Approximate values from a learned model for materials that may not exist (not simulated directly)

When Ti3TeSb2(AsO4)6 (R3) is calculated with ML-r2SCAN+U, the estimated Eg (with SOC) is 2.06 eV. When Na2Li2PuSe4 (C2/m) is calculated with ML-r2SCAN+rVV10, the estimated Eg (with SOC) is 0.53 eV. We ran ML-r²SCAN on NbMn2Co3 (Cmmm) and found that its estimated Eg (with SOC) is 0.00 eV. When K2Cr3O10 (C2/c) is calculated with ML-HSE, the estimated Eg (with SOC) is 3.77 eV. When NiV4Sb2(PO4)6 (C2) is calculated with ML-HSE, the estimated Eg (with SOC) is 2.06 eV. When Au(PO2)(PO3)4 (C2/m) is calculated with ML-HSE, the estimated Eg (with SOC) is 3.37 eV. When Bi8Ga3RuTa3WO28 (P1) is calculated with ML-HSE, the estimated Eg (with SOC) is 1.75 eV. We ran ML-r²SCAN on LaAlPd2Sn2 (P-3m1) and found that its estimated Eg (with SOC) is 0.00 eV. We ran ML-HSE on MgCuTe2 (Cm) and found that its estimated Eg (with SOC) is 0.04 eV. We ran ML-r2SCAN+U+rVV10 on Au2CdTe3O8Cl2 (P2/c) and found that its estimated Eg (with SOC) is 1.94 eV. We ran ML-r²SCAN on Ti2Ge3Sb6IrSe2S4 (P1) and found that its estimated Eg (with SOC) is 0.13 eV. We ran ML-r²SCAN on Y17Hg4Bi3Au6 (P4mm) and found that its estimated Eg (with SOC) is 0.00 eV. We ran ML-HSE on Na3Ba2SrAs2P (Amm2) and found that its estimated Eg (with SOC) is 1.59 eV. When Cs2Mo3Br9 (C2/m) is calculated with ML-r2SCAN+rVV10, the estimated Eg (with SOC) is 1.87 eV. We ran ML-HSE on FrK2NbS4 (I-42m) and found that its estimated Eg (with SOC) is 3.15 eV. When CrPd (P4/mmm) is calculated with ML-r²SCAN, the estimated Eg (with SOC) is 0.01 eV.